Machine-learning estimates for real and hypothetical materials (not simulated directly):

ML-r2SCAN meta-GGA predicts that CCa₂Ir (space group I-42d) has a permittivity at 633 nm (ε2) of 6.5.